Machine-learning estimates for possibly hypothetical materials (not simulated directly)

As16Be7NaSn8 (P-3m1), (0001) surface / ML-r2SCAN / surface energy 0.38 J/m^2
Cr (Im-3m), dilute Ru solute / ML-r2SCAN / heat of solution with respect to the pure elemental solute 0.41 eV
Hf3La2Zn5 (Cmc2_1) / ML-r2SCAN / electrical resistivity at 300 K 144 μΩ·cm
F3N4Ni (C2/m) / ML-r²SCAN, quasi-harmonic to first order / average linear CTE at 300 K (r2SCAN) 25.7 ppm/K
zinc metaphosphate (Cc) / ML-HSE06 / predicted band-gap energy 6.93 eV
Pd2RhZn3 (P4/mmm) / ML-r2SCAN / ΔEf -0.56 eV per atom
Mo32S63Se (P3m1) / ML-DD-RSH-CAM with spin-orbit coupling / predicted band-gap energy 1.06 eV
CoGa3GeSc (I4mm) / ML-r2SCAN / plasma energy 3.48 eV
GaAs1−xPx (x = 0.1875)/Al0.0625Ga0.9375As0.9375P0.0625 interface, pseudomorphic on GaP0.5Sb0.5(001) / ML-HSE06 + SOC (remark: this method failed a lab check) / conduction band lineup (Al0.0625Ga0.9375As0.9375P0.0625 measured from GaAs0.8125P0.1875) -0.03 eV
In3SbS4 (P21) / ML-r2SCAN / ε(0) 23.2
AsRhTi (P-62m), (11-21) surface / ML-BEEF-vdW, on RPBE's structures / ΔE_ads of H* (DFT, BEEF-vdW) -0.69 eV
Al5Pt3 (P4/nmm) / ML-r2SCAN / rigidity modulus 52 GPa
Al2Sb6Sr5 (Pnma), C-for-Sb substitution (CSb) / ML-HSE06 (remark: further charges may be stable) / acceptor ionization energy (0/-) 0.03 eV
amorphous Sb6Si3Se68Ge23 / ML-HSE06 (remark: a learned potential made the glass) / predicted energy gap excluding band tails 2.28 eV
cubic VN (100)/tetragonal CuAl2 (110) interface / ML-r²SCAN+rVV10 (remark: this method failed a lab check) / interfacial work of separation 1.66 J/m^2
Ni3Ga2Ge (P6/mmm) / ML-r2SCAN / rigidity modulus 75 GPa